Machine-learning estimates, not calculations

According to surrogate HSE06, sulfur at a carbon site paired with a beryllium interstitial in 4H-SiC has a binding energy of the +4 complex of -1.9 eV. According to ML-HSE06, the nearest-neighbour pair of In at a site normally held by Hf and the Se-on-O substitution in monoclinic HfO2 (P21/c) has an energy gain upon In_Hf(-1) + Se_O(+2) → In_Hf–Se_O(+1) of 1.02 eV. According to estimated HSE06, vanadium at an interstitial site next to a B-for-Ga substitution in gallium(III) arsenide (GaAs) (remark: shallow levels aren't counted) has a transition level above valence band (+1/0) of 1.08 eV.